These calculated values have been blurred a little, so none is exact

* GaN, Ga(i)-Mn(Ga) associate: approximate HSE06 (remark: Mn_Ga–Ga_i(+1) has rearranged away from the named sites; Mn_Ga–Ga_i(0) has rearranged away from the named sites; at or just beyond a band edge in HSE06) transition level ε(+/0) measured from the VBM 3.3 eV
* HfO2 in Pca21, N on O's site next to Ta on Hf's site: approximate HSE06 (remark: some electrons of N_O–Ta_Hf(-3) may be the host's own) transition level ε(-/3-) measured from the VBM 5.01 eV